NbVPd4 in C2/m, No. 12
functional: ML-r2SCAN meta-GGA
maximum spin moment within an atomic sphere: 1.70 Bohr magnetons

La2CaMnO6 in R-3, No. 148
functional: ML-r2SCAN+U
maximum spin moment within an atomic sphere: 2.61 Bohr magnetons

MgScMnCo4Cu in P4/mmm
functional: ML-r2SCAN meta-GGA
maximum spin moment within an atomic sphere: 3.00 Bohr magnetons

Ba2PbMoO8 in Cmmm, No. 65
functional: ML-r2SCAN+U
maximum spin moment within an atomic sphere: 0.61 Bohr magnetons

IrMo2Fe in Cmmm
functional: ML-r2SCAN meta-GGA
maximum spin moment within an atomic sphere: 2.83 Bohr magnetons

MnB2S4O16 in P2_1/c, No. 14
functional: ML-r2SCAN+U
maximum spin moment within an atomic sphere: 4.28 Bohr magnetons

CuCrP2O7 in P21/c
functional: ML-r2SCAN+U
maximum spin moment within an atomic sphere: 2.46 Bohr magnetons

Zr5NbRu2 in P-4m2, No. 115
functional: ML-r2SCAN meta-GGA
maximum spin moment within an atomic sphere: 0.31 Bohr magnetons